Surrogate-model predictions for possibly hypothetical materials.

When CaAu4Si2 in C2/m is calculated with ML-r²SCAN, the reflectance (450 nm) is 53.4 %.
When C9H4Ag2Sb2O3 in C2/c is calculated with ML-r2SCAN+rVV10, the cohesive energy is 5.20 eV/atom.
When Bi2TeSI2 in Pm is calculated with ML-r2SCAN+rVV10, the hole density of states mass is 2.94 m_e.
When TlI in P42/ncm is calculated with ML-r2SCAN+rVV10, the estimated gap slope with log volume is 3.08 eV.
When Hf2Sc11Ni10Ge3Pt6 in P2 is calculated with ML-r²SCAN, the interband ε2 (5 eV) is 9.9.
When CsH3F4 in R-3c is calculated with ML-r²SCAN, the hole mass (along c) is 14.9 m_e.
We ran ML-r²SCAN on Ca8PtO4 in F-43m (300 K) and found that its lattice thermal conductivity in 100 nm grains is 1.61 W/(m K).
When Fr2SnCl6 in Fm-3m is calculated with ML-r2SCAN + spin-orbit coupling, the r2SCAN gap with the coupling is 3.11 eV.
We ran ML-r²SCAN on Ta3CSb in Pmmm and found that its resistivity times mean free path along best axis is 12.1 ×10⁻¹⁶ Ω m².
We ran ML-r2SCAN+rVV10 on Al2Ga3Ni10P10 in P-3m1 and found that its sunlight absorbed by an opaque piece is 45.9 %.
We ran ML-r2SCAN+U on BiNi2AlO6 in Pbcm and found that its magnetisation is 0.000 T.
We ran ML-r²SCAN on U2OsC2 in I4/mmm and found that its universal anisotropy index is 2.36.
We ran ML-r2SCAN+rVV10 on Pn-3m Cu2O(110) on P4/mmm PdZn(101) and found that its shortest distance across is 2.11 Å.
When Cs3KNp2Se6 in C2/m (300 K) is calculated with ML-r2SCAN+rVV10, the lattice thermal conductivity is 1.13 W/(m K).
We ran ML-r2SCAN+rVV10 shifted to the HSE06 gap on LiCaCuSnS4 in I-4 and found that its efficiency of an ideal solar cell 0.5 μm thick by direct absorption is 10.3 %.
We ran ML-r2SCAN+rVV10 on GaTi2VO8 in Pmma and found that its distance to the next valence band of its spin is 0.157 eV.